# Learned estimates of DFT results

| Formula | Space group | Method | in-plane (ab) electron effective mass [m₀] |
|---|---|---|---|
| CdThAs$_2$O$_8$ | I$\bar{4}$m2 | ML-r2SCAN | 0.43 |